* amorphous Te<sub>60</sub>As<sub>23</sub>Se<sub>12</sub>Sb<sub>5</sub>: an ML model of a learned potential density 5.45 g/cm³
* amorphous Se<sub>43</sub>As<sub>22</sub>Si<sub>20</sub>S<sub>15</sub>: an ML model of a learned potential density 3.18 g/cm³
* amorphous Ge86Ta14 oxide: an ML model of a learned potential density 3.74 g/cm³
* amorphous S<sub>42</sub>Ga<sub>32</sub>Te<sub>26</sub>: an ML model of a learned potential density 4.17 g/cm³